Estimates for ideal, clean interfaces

film of P63/mmc Ti2InN(0001) on F-43m zinc selenide (111)B / ML-r²SCAN+rVV10 (remark: this method failed a lab check: work of separation) / work of separation per unit area 3.1 J/m²
film of Pm-3m scandium trialuminide (110) on Fm-3m aluminum(111) / ML-r²SCAN+rVV10 / work of separation per unit area 1.98 J/m²
film of Pm-3m FeNi3(110) on Cmcm Ca3VN3(010) / ML-r²SCAN+rVV10 (remark: this method failed a lab check: work of separation) / work of separation per unit area 1.4 J/m²
film of I4/mmm zirconium dihydride (101) on P-3m1 SrMg2Bi2(10-11) / ML-r²SCAN+rVV10 (remark: this method failed a lab check: work of separation) / work of separation per unit area 0.88 J/m²
film of P6/mmm YCo5(10-10) on Cmcm hafnium disilicide (001) / ML-r²SCAN+rVV10 / work of separation per unit area 4.57 J/m²
film of P6/mmm SrAg5(0001) on P4/nmm praseodymium oxybromide (001) / ML-r²SCAN+rVV10 (remark: this method failed a lab check: work of separation) / work of separation per unit area 0.4 J/m²
film of P6/mmm YCu5(10-10) on Pnma SrCaGe(001) / ML-r²SCAN+rVV10 (remark: this method failed a lab check: work of separation) / work of separation per unit area 1.7 J/m²
I4/mmm TiAl3(101) on Fm-3m Li3Sb(100) / ML-r²SCAN+rVV10 (remark: this method failed a lab check: work of separation) / work of separation per unit area 1.54 J/m²
film of P63/mmc titanium aluminum carbide 312 (0001) on I4/mmm Ba2ZnN2(001) / ML-r²SCAN+rVV10 (remark: this method failed a lab check: work of separation) / work of separation per unit area 1.09 J/m²
film of P6/mmm vanadium diboride (10-12) on Pm-3m PrMg(100) / ML-r²SCAN+rVV10 / work of separation per unit area 3.41 J/m²
I4/mcm Mo5Ge3(110) on P63/mmc Ru(0001) / ML-r²SCAN+rVV10 / work of separation per unit area 4.5 J/m²
Fm-3m CdF2(110) on F-43m GaSb(110) / ML-r²SCAN+rVV10 / work of separation per unit area 0.71 J/m²
film of Pm-3n trivanadium silicide (110) on Fd-3m TiW(110) [bcc (110)] / ML-r²SCAN+rVV10 / work of separation per unit area 5.16 J/m²
film of P21/c hafnium oxide (10-1) on R-3m magnesium cyanamide (01-12) / ML-r²SCAN+rVV10 / work of separation per unit area 1.49 J/m²
Li(110) on SnO(001) (litharge structure) / ML-r²SCAN+rVV10 (remark: this method failed a lab check: a work of adhesion's change between two substrates) / interface separation energy 0.66 J/m²
Pm-3m YPt3(100) on P-62m SrP(10-10) / ML-r²SCAN+rVV10 (remark: this method failed a lab check: work of separation) / work of separation per unit area 2.76 J/m²
film of I41/amd indium sulfide (001) on P63mc gallium nitride (11-20) / ML-r²SCAN+rVV10 / work of separation per unit area 1.46 J/m²
film of Pm-3m YZn(100) on Im-3m tantalum(110) / ML-r²SCAN+rVV10 / work of separation per unit area 3.41 J/m²
titanium aluminide (101)/SnO2-terminated cubic perovskite-structured barium stannate (001) interface / ML-r²SCAN+rVV10 (remark: this method failed a lab check: a work of adhesion's change between two substrates) / interface separation energy 3.13 J/m²
palladium(111)/TaN-terminated ε-Fe2N-structured ditantalum nitride (−12−11) interface / ML-r²SCAN+rVV10 (remark: this method has passed no lab check, and failed one on pairs that react) / interface separation energy 4.57 J/m²
film of I4/mmm hafnium dihydride (112) on Pm-3m ScPt3(100) / ML-r²SCAN+rVV10 / work of separation per unit area 3.87 J/m²
P63/mmc Nb4AlC3(0001) on P6/mmm BaAg5(11-21) / ML-r²SCAN+rVV10 / work of separation per unit area 2.57 J/m²
film of Pbam lead zirconate (001) on Cmc21 strontium pyroniobate (010) / ML-r²SCAN+rVV10 / work of separation per unit area 1.13 J/m²
film of I4/mmm titanium hydride (101) on Pnma BaCu2Se2(100) / ML-r²SCAN+rVV10 (remark: this method failed a lab check: work of separation) / work of separation per unit area 1.33 J/m²